# Predictions of a model fitted to DFT for known or invented materials (not simulated directly)

Crystal	Method	Remark	Young's modulus [GPa]
amorphous 71SiO<sub>2</sub>-21.5SrO-7.5La<sub>2</sub>O<sub>3</sub> (mol%)	ML-r2SCAN+rVV10	a learned potential made the glass	67
amorphous 42.2In<sub>2</sub>O<sub>3</sub>-51.9MgO-5.9Ga<sub>2</sub>O<sub>3</sub> (mol%)	ML-r2SCAN+rVV10	a learned potential made the glass	115
a-W<sub>41</sub>B<sub>51</sub>Te<sub>8</sub>	ML-r2SCAN	a learned potential made the glass; the modulus is about 15% above a fully relaxed glass's	201
amorphous 69.3TiO<sub>2</sub>-20.9Nb<sub>2</sub>O<sub>5</sub>-9.8La<sub>2</sub>O<sub>3</sub> (mol%)	ML-r2SCAN+rVV10	a learned potential made the glass	98
a-B<sub>67</sub>H<sub>23</sub>Ca<sub>10</sub> (1.526 g/cm3)	ML-r2SCAN+rVV10	a learned potential made the glass	81
amorphous 73.4SiO<sub>2</sub>-13.9Al<sub>2</sub>O<sub>3</sub>-12.7P<sub>2</sub>O<sub>5</sub> (mol%)	ML-r2SCAN+rVV10	a learned potential made the glass	67
amorphous Fe81B13Cr3Si3	ML-r2SCAN	a learned potential made the glass; the modulus is about 15% above a fully relaxed glass's	159
amorphous Ni74Se11Ta15	ML-r2SCAN	a learned potential made the glass; the modulus is about 15% above a fully relaxed glass's	113
a-Al<sub>0.55</sub>Si<sub>0.45</sub>O<sub>0.69</sub>N<sub>0.69</sub>	ML-r2SCAN+rVV10	a learned potential made the glass	186
amorphous 57ZnO-11.7P<sub>2</sub>O<sub>5</sub>-19BaO-12.3CaO (mol%)	ML-r2SCAN+rVV10	a learned potential made the glass	60
amorphous Si15Ge9Se76	ML-r2SCAN+rVV10	a learned potential made the glass	12.0
a-As<sub>47</sub>Te<sub>48</sub>Se<sub>5</sub>	ML-r2SCAN+rVV10	a learned potential made the glass	19.6
amorphous 53MgO-36HfO<sub>2</sub>-11PbO (mol%)	ML-r2SCAN+rVV10	a learned potential made the glass	115
a-Ta<sub>15</sub>Se<sub>60</sub>S<sub>25</sub>	ML-r2SCAN+rVV10	a learned potential made the glass	17.9
amorphous 54Ta<sub>2</sub>O<sub>5</sub>-46La<sub>2</sub>O<sub>3</sub> (mol%)	ML-r2SCAN+rVV10	a learned potential made the glass	85
amorphous 31.5Al<sub>2</sub>O<sub>3</sub>-26La<sub>2</sub>O<sub>3</sub>-42.5SrO (mol%)	ML-r2SCAN+rVV10	a learned potential made the glass	78